- Rb-U-Rh compound Rb2URh6 [P-31m]: ML-r2SCAN+rVV10 magnetisation 0.020 T
- CaBi2O4 (calcium bismuth oxide) [C2/c], Bi-site Pb (Pb_{Bi}): ML-r2SCAN, against HSE06's band edges defect's deepest level, from the nearer band edge 1.05 eV
- Ca2Mn(OH)6 [P2_1/c]: ML-r2SCAN+U vibrational free energy (50 K) 156.9 meV/atom
- F3P4In2 [C2/m]: ML-DFT-r2SCAN least unscreened plasma energy over polarisations 0.56 eV
- Sc6Si9PdPtRh5 [I-4]: ML-DFT-r2SCAN reflectance (450 nm) 46.9 %
- AgAu(OH)2 [Pca2_1]: ML-r2SCAN+rVV10 shifted to the HSE06 gap direct absorption at 589 nm 0.4 per μm
- TiPt6Cu5 [Cmmm]: ML-DFT-r2SCAN highest plasma frequency 5.57 eV
- CoCrCl6 (cobalt chromium chloride) [P-1]: ML-r2SCAN+U largest atomic moment 2.84 μB
- BaSr2O3 (barium strontium oxide) [P-3m1], O-site F (F_{O}), growth conditions most conducive to defect formation: ML-r2SCAN with HSE06 band edges (remark: further charges may be stable) formation energy with Fermi level at valence band top (charge 0) 0.84 eV
- RbCs2SbO4 [I-42m]: ML-DFT-r2SCAN estimated least direct gap 3.48 eV
- AgBiCdF6 [C2/c]: ML-r2SCAN+U formation energy with spin-orbit coupling -2.13 eV/atom
- CsMg3AsN4 [Pc]: ML-DFT-r2SCAN hole polaron mass 4.7 m_e